# Surrogate-model predictions for materials that may not exist

| Compound | Space group | Method | Remark | Result |
|---|---|---|---|---|
| K3Ho(PO4)2 | P2_1/m | ML-r2SCAN | - | bulk modulus 63 GPa |
| SrF2(111) [Fm-3m]/CuPN2(100) [I-42d] junction, coincidence cell 2 | - | ML-r2SCAN+rVV10 | this method failed a lab check | work of separation 0.55 J/m² |
| In2AsP(110) with a FeSn overlayer | - | ML-r2SCAN | - | interface energy 1.24 J/m² |
| Li2Si8Ge3Te2Se13 | C2 | ML-r2SCAN | - | hole mass 1.29 m_e |